ML estimates for possibly hypothetical materials (not first-principles results).

ML-r²SCAN predicts that NaSr2CaHf3NbO12 (P1, triclinic) has an incompressibility of 161 GPa.